# ML estimates for materials that may not exist (not calculations)

Al12Co6In3Rh16Ta in I-42m, tetragonal; ML-DFT-r2SCAN; K 196 GPa